Output of a DFT surrogate for known or invented materials.

Formula & Method & Remark & Work of separation [J/m²] \\
\hline
bilayer ZrSiTe4 & ML-r2SCAN+rVV10 & this method failed a lab check & 0.34 \\
bilayer ScSbS4 & ML-r2SCAN+rVV10 & this method failed a lab check & 0.26 \\